ML-r²SCAN+rVV10 with HSE06 band edges gives perovskite CaSnO3(001) on a monoclinic MgV2O6(001) substrate, lattice match 3 a valence band lineup (CaSnO3 measured from MgV2O6) of -0.05 eV.
ML-r²SCAN+rVV10 predicts that Hf2Ti4GePbO16 (Pm) has a shear modulus of 68 GPa.
ML-r2SCAN predicts that amorphous Te41Sb24Si35 (remark: a learned potential made the glass) has a DC dielectric constant of 19.6.
an ML model of a learned potential predicts that amorphous Al-Y-O (cation ratio Al:Y = 95:5) has a mass per unit volume of 3.09 g/cm^3.
ML-r²SCAN+rVV10 gives orthorhombic PtSi(100) on hexagonal CuS(0001) (remark: this method failed a lab check) an ideal work of separation (W_sep) of 1.95 J/m2.
ML-r2SCAN gives Ca4In2Ga5AgRu4 (Immm) a plasma energy of 3.01 eV.
ML-PBEsol predicts that La4P3O4 (Amm2) has a compression modulus of 79 GPa.
ML-r2SCAN gives BaMnIrO6 (P-31c) a shear modulus of 41.1 GPa.
ML-r2SCAN gives ScMo4 (I4/m) a formation enthalpy of 0.04 eV per atom.
ML-r2SCAN gives K2ZnSiTe4 (I-42m) a shear modulus of 12.8 GPa.
ML-r²SCAN+rVV10 predicts that AgHgSeI (P212121) (remark: without LO-TO splitting) has a highest-frequency Γ mode without LO–TO splitting of 228 cm^-1.
ML-HSE06 gives CdGaAl (Pnma) a predicted energy gap of 0.00 eV.